Machine-learning estimates, not calculations

Si-terminated FeSi-type CoSi(111)–Al$_{3}$Sc(111) interface by estimated r2SCAN+rVV10 (remark: this method has passed no lab check, and failed one on pairs that react) -> interfacial work of separation 3.27 J/m^2
tetragonal Ta$_{2}$Si(112)/γ′-Cu$_{3}$Al(100) junction by estimated r2SCAN+rVV10 -> interfacial work of separation 3.48 J/m^2